These calculated values have been blurred a little, so none is exact

approximate HSE06 gives Mo at a site normally held by In as a nearest neighbour of a single In vacancy in bixbyite In2O3 a charge-neutral pair binding energy of 4.13 eV.

approximate HSE06 predicts that the nearest-neighbour pair of a single Sr atom replacing Hf and an extra H atom between lattice sites in polar orthorhombic HfO2 has a stabilization energy of the pair in Sr_Hf(-2) + H_i(-1) → Sr_Hf–H_i(-3) of 0.42 eV.

approximate HSE06 predicts that the Sc_Hf-Sc_Hf complex in HfZrO4 [Pc] (an ordered alloy) has a binding energy of the complex formed via Sc_Hf(-1) + Sc_Hf(-1) → Sc_Hf–Sc_Hf(-2) of -0.1 eV.

approximate HSE06 predicts that the first-neighbour pair formed by S occupying one C site and the B-on-C substitution in diamond has a binding energy (positive if they attract) (B_C(-1) + S_C(+2) → B_C–S_C(+1)) of 3.06 eV.

approximate HSE06 gives oxygen on the nitrogen site next to scandium in place of one aluminum atom in wurtzite AlN [P63mc] a binding energy for all-neutral constituents of 0.44 eV.

approximate HSE06 predicts that Y replacing a Zr atom beside Sr in place of one Zr atom in m-ZrO2 (remark: the host may rearrange around Sr_Zr–Y_Zr(-1); the host may rearrange around Sr_Zr(0)) has a defect-pair binding energy for Sr_Zr(0) + Y_Zr(-1) → Sr_Zr–Y_Zr(-1) of 0.07 eV.

approximate HSE06 gives a nearest-neighbor pair of Sn at a Si site and Mg at a Si site in α-quartz SiO2 [P3221] a fixed-charge binding energy for Mg_Si(-1) + Sn_Si(0) → Mg_Si–Sn_Si(-1) of 0.5 eV.

approximate HSE06 predicts that a nearest-neighbor pair of Mg substituting for Si and a B atom occupying a C site in 4H-SiC [P63mc] (remark: B_C–Mg_Si(+3) can rearrange into a lower defect; B_C–Mg_Si can rearrange into a lower defect) has a binding energy when E_F lies at the valence band's top of 2.88 eV.

approximate HSE06 gives a nearest-neighbor pair of interstitial H and F replacing an O atom in theta-Al2O3 a binding energy of the neutral pair of 4.5 eV.

approximate HSE06 gives a single S atom replacing O adjacent to N at a site normally held by O in β-Ga2O3 (remark: N_O–S_O(+5) may not be converged; the host may rearrange around N_O–S_O(+5); S_O(+4) may not be converged; the host may rearrange around S_O(+4)) a pair binding energy for a Fermi level at the host's own trapped hole's level of -1.14 eV.

approximate HSE06 predicts that the Be-on-Ga substitution paired with a single Li interstitial at nearest-neighbour distance in wurtzite GaN [P63mc] has a binding energy (positive if they attract) (Be_Ga(-1) + Li_i(+1) → Be_Ga–Li_i(0)) of 0.61 eV.

approximate HSE06 gives the first-neighbour pair formed by the P vacancy and Cd substituting for In in zinc-blende InP a fixed-charge binding energy (q = 0) of 0.79 eV.